Properties predicted by machine learning for real and hypothetical materials.

ML-r2SCAN+rVV10 run on Cu4Ge12H7N10Cl2F (space group Cc) finished: hole mass = 3.04 m_0
an ML model of the study of adsorption in HSE06+D4 (starting from r2SCAN+rVV10's structures) run on WSi2 (space group Fddd), (130) surface finished: ΔE_O* (HSE06+D4) = -0.97 eV
ML-r2SCAN with HSE06 band edges run on orthorhombic Ba3AlF9 (space group #62), Sr atom occupying a Ba lattice site, Δμ at the growth limit of lowest defect ΔHf (remark: further charges may be stable) finished: defect formation energy at mid-gap = -0.03 eV
ML-r2SCAN run on Ca3(PO4)2 (space group Amm2), (001) surface finished: ionization potential = 5.81 eV